Predictions of a model fitted to DFT for real and hypothetical materials

We ran ML-r2SCAN+rVV10 with HSE06 band edges on ML WSi2N4 in contact with TaN(100) (remark: this method failed a lab check) and found that its Schottky barrier height for electrons is 0.09 eV.